formula & symmetry & case & theory & result \\
\hline
Sc2Ta2Mn9Pt & P-31m & (0001) surface & ML-RPBE & RPBE ΔE_ads(*C) 1.21 eV \\
orthorhombic NaAlO2 & Fmm2, no. 42 & at 300 K & ML-r²SCAN & κL (isotopically pure) 6.3 W/(m K) \\